About these data: all values are estimated by a machine-learned model of the named method and are neither calculated nor measured. Some random noise has been added.

The ML-estimated HSE06 value of the association energy (energy released on pairing, with all species neutral) for a vacancy on the O sublattice and Cr occupying one Ge site on neighbouring sites in rutile GeO2 is 1.6 eV.
Here the defect-pair binding energy for substitutional S on the Si site and a single Cd atom replacing Ge side by side in SiGe, ordered as zinc blende (the real alloy is random) (remark: all defects neutral) is given by ML-estimated HSE06 as 2.5 eV.
We report the ML-estimated r2SCAN relaxed interfacial work of separation for the Ag(111)/rutile-type IrO2(110) stack with O at an areal density of 2.9 nm^-2 between the layers (remark: not checked against measurements) as about 1.57 J/m².
According to ML-estimated r2SCAN, the interface segregation energy for interstitial Cu at the interface of SiGe(001) with an overlayer of ReSi (remark: an idealized interface) equals -1.8 eV.
This section concerns the PtSi/Ge(111) interface with a single Zn interstitial (remark: an idealized interface), whose interface segregation energy (lowest-energy interface site minus semiconductor bulk site) in ML-estimated r2SCAN is -1.9 eV.
For a pair of adjacent defects in SiGe, ordered as zinc blende (the real alloy is random) comprising Zn on the Ge sublattice and Fe substituting for Ge, we find the ML-estimated HSE06 pair binding strength (energy by which the neutral pair lies below its separate neutral constituents) to be 0.3 eV.
The ML-estimated HSE06 number for the defect-defect binding energy of an interstitial H atom with Al at an interstitial site as its nearest neighbour in orthorhombic Si2N2O (remark: all defects neutral) is 2.9 eV.
What does ML-estimated r2SCAN+rVV10 give for the interfacial work of separation of W(110) on polar orthorhombic hafnia-type HfO2(210) with Cr at 0.33 monolayer coverage where the two meet (remark: this method failed a lab check: a work of adhesion's change between two substrates)? about 2.4 J/m².
Our ML-estimated HSE06 estimate of the association energy (energy released on pairing, with all species neutral) for the nearest-neighbour pair of the Be monovacancy and the Cu-on-Be substitution in wurtzite BeO is 2.0 eV.
Modelling Pd(001) in contact with TaN-ended tungsten carbide-type TaN(10-11) across an interface containing N at a coverage of 0.83 ML (remark: not checked against measurements) with ML-estimated r2SCAN, one finds that the impurity-modified work of separation is 1.3 J/m².
With the ML-estimated r2SCAN functional, the bulk-to-interface transfer energy (dopant energy at the best interface site minus that in the semiconductor) for an extra H atom between lattice sites at the plane of contact between NiGe (MnP type) and Si(111) (remark: an idealized interface) works out to about -1.2 eV.
Property: neutral complex binding energy; system: a single Pd interstitial and a single Li atom replacing Ga on neighbouring sites in GaN (P63mc); ML-estimated HSE06 value: 4.6 eV.
ML-estimated HSE06 puts the pairwise binding energy for Ru at a site normally held by Si adjacent to a single Hf interstitial in SiGe, ordered as zinc blende (the real alloy is random) (remark: all defects neutral) at 1.90 eV.
